Surrogate-model predictions

Q: What does ML-r2SCAN give for interstitially diffusing Lu carrying total charge +3 in ZnS (F-43m) (zinc-blende)?
A: The rate-limiting migration barrier is 1.35 eV.